Output of a DFT surrogate for materials that may not exist (not simulated directly).

According to ML-r2SCAN+rVV10, a stack of two Cl2BiS2 monolayers (remark: this method failed a lab check) has a work of separation of 0.242 J/m2.
At the ML-r2SCAN+rVV10 level, bilayer Ge2Se5 (remark: this method failed a lab check) shows a work of separation of 0.267 J/m2.
According to ML-r2SCAN+rVV10, a stack of two NbBi2S4 monolayers (remark: this method failed a lab check) has a work of separation of 0.339 J/m2.
At the ML-r2SCAN+rVV10 level, bilayer TiNBr (remark: this method failed a lab check) shows a work of separation of 0.245 J/m2.
At the ML-r2SCAN+rVV10 level, bilayer AcCuP2S6 (remark: this method failed a lab check) shows a work of separation of 0.257 J/m2.
According to ML-r2SCAN+rVV10, bilayer AlSiSe3 (remark: this method failed a lab check) has a work of separation of 0.246 J/m2.
At the ML-r2SCAN+rVV10 level, bilayer GaSiTe (remark: this method failed a lab check) shows a work of separation of 0.255 J/m2.
According to ML-r2SCAN+rVV10, a stack of two CoFeS4 monolayers (remark: this method failed a lab check) has a work of separation of 0.678 J/m2.
According to ML-r2SCAN+rVV10, bilayer CaCl2O8 (remark: this method failed a lab check) has a work of separation of 0.230 J/m2.
At the ML-r2SCAN+rVV10 level, bilayer RuOI2 (remark: this method failed a lab check) shows a work of separation of 0.290 J/m2.
At the ML-r2SCAN+rVV10 level, a stack of two Pb3V4 monolayers (remark: this method failed a lab check) shows a work of separation of 0.407 J/m2.
According to ML-r2SCAN+rVV10, a stack of two YS3 monolayers (remark: this method failed a lab check) has a work of separation of 0.328 J/m2.
At the ML-r2SCAN+rVV10 level, a stack of two MnSe2 monolayers (remark: this method failed a lab check) shows a work of separation of 0.316 J/m2.
According to ML-r2SCAN+rVV10, a stack of two CuAlP2Se6 monolayers (remark: this method failed a lab check) has a work of separation of 0.270 J/m2.
According to ML-r2SCAN+rVV10, a stack of two MoMnSO6 monolayers (remark: this method failed a lab check) has a work of separation of 0.409 J/m2.
According to ML-r2SCAN+rVV10, bilayer Mn2BiTe2 (remark: this method failed a lab check) has a work of separation of 0.408 J/m2.